Estimated by a model fitted to DFT

compound, space group, case, method, remark, result
2H-WSe2, P63/mmc, Re substituting for W beside Li in place of one W atom, ML-estimated HSE06, -, binding energy at E_F = the conduction band's bottom 1.05 eV
bulk 2H-WS2, -, Ni atom at an interstitial site beside a Nb_W substitution, estimated HSE06, -, binding energy (positive if they attract) (Fermi level at mid-gap) 0.5 eV
α-Al2O3, -, Ge_Al substitutional defect and the Li_Al substitutional defect side by side, surrogate HSE06, -, binding energy (attraction positive) for Ge_Al(+1) + Li_Al(0) → Ge_Al–Li_Al(+1) 0.45 eV
zinc-blende InP, -, sulfur substituting for phosphorus paired with a Zr_In substitution, ML-predicted HSE06, -, "complex binding energy, S_P(+1) + Zr_In(+1) → S_P–Zr_In(+2) -0.43 eV"
wurtzite ZnO, -, single Mg atom replacing Zn as a nearest neighbour of Mg occupying one Zn site, ML-estimated HSE06, -, fixed-charge binding energy for Mg_Zn(0) + Mg_Zn(0) → Mg_Zn–Mg_Zn(0) -0.01 eV
wurtzite GaN, -, Si_N-Cu_i pair, ML-estimated HSE06, -, binding energy (positive if they attract) (Si_N(+2) + Cu_i(+2) → Si_N–Cu_i(+4)) -0.01 eV
monoclinic HfO2, P21/c, Se replacing an O atom beside Li in place of one Hf atom, ML-estimated HSE06, shallow levels aren't counted, thermodynamic charge transition level (-1/-3) from the valence band 2.94 eV
HfZrO4, Pc, "Ti substituting for Zr paired with B substituting for Zr at nearest-neighbour distance, an ordered alloy", ML-predicted HSE06, -, charge-conserving binding energy for B_Zr(+1) + Ti_Zr(+1) → B_Zr–Ti_Zr(+2) 0.5 eV
rock-salt MgO, -, P on O's site next to Ti on Mg's site, ML-HSE06, shallow levels aren't counted, transition level above valence band (+1/0) 4.02 eV
3C-GaP, -, As replacing a Ga atom paired with Se on the P site, ML-predicted HSE06, shallow levels aren't counted, thermodynamic +2/+1 level above the valence band 0.26 eV
diamond cubic Si, Fd-3m, In on the Si sublattice directly beside one Be atom in an interstitial position, ML-estimated HSE06, -, defect-pair binding energy for In_Si(-1) + Be_i(+2) → In_Si–Be_i(+1) 1.24 eV
InGaZnO4, P2/m, "nearest-neighbor pair of La on the In site and Cd at a Zn site, an ordered alloy", ML-HSE06, -, pair binding energy at total charge +1 0.09 eV